Estimated by a model fitted to DFT

{"formula": "fcc Cu (110) grown on cubic ZrRu (100)", "xc": "ML-predicted r2SCAN+rVV10", "interfacial work of separation [J/m²]": 3.56}
{"formula": "hexagonal Be (0001) grown on cubic TlBr (110)", "xc": "ML-predicted r2SCAN+rVV10", "remark": "this method failed a lab check: work of separation", "interfacial work of separation [J/m²]": 0.45}
{"formula": "tetragonal FePd (101) grown on rhombohedral AgScO2 (01-12)", "xc": "ML-predicted r2SCAN+rVV10", "remark": "this method failed a lab check: work of separation", "interfacial work of separation [J/m²]": 1.43}
{"formula": "monoclinic Ni3Sn4 (20-1) grown on cubic V3Sn (110)", "xc": "ML-predicted r2SCAN+rVV10", "interfacial work of separation [J/m²]": 3.92}
{"formula": "tetragonal Ba2ZnN2 (001) grown on monoclinic Ba2ZnO3 (001)", "xc": "ML-predicted r2SCAN+rVV10", "interfacial work of separation [J/m²]": 0.77}
{"formula": "Hf (0001)/MgCO3 (10−14) interface", "xc": "ML-predicted r2SCAN+rVV10", "remark": "this method failed a lab check: a work of adhesion's change between two substrates", "interfacial work of separation [J/m²]": 0.91}
{"formula": "B2 VTc (110) grown on cubic Si (100)", "xc": "ML-predicted r2SCAN+rVV10", "remark": "this method failed a lab check: work of separation", "interfacial work of separation [J/m²]": 3.33}
{"formula": "P-3m1 Mg3Nb6O11(0001) on Immm Na2PtO2(011)", "xc": "ML-predicted r2SCAN+rVV10", "interfacial work of separation [J/m²]": 1.33}
{"formula": "marcasite-type CuSe2 (010) grown on hexagonal ScB2 (11-20)", "xc": "ML-predicted r2SCAN+rVV10", "interfacial work of separation [J/m²]": 2.69}
{"formula": "cubic NbO (110) grown on orthorhombic LaInO3 (100)", "xc": "ML-predicted r2SCAN+rVV10", "remark": "this method failed a lab check: work of separation", "interfacial work of separation [J/m²]": 2.15}
{"formula": "trigonal NiTe2 (0001) grown on tetragonal TaO2 (101)", "xc": "ML-predicted r2SCAN+rVV10", "interfacial work of separation [J/m²]": 0.92}
{"formula": "tetragonal MoSi2 (101) grown on hexagonal MnBi (10-10)", "xc": "ML-predicted r2SCAN+rVV10", "interfacial work of separation [J/m²]": 1.61}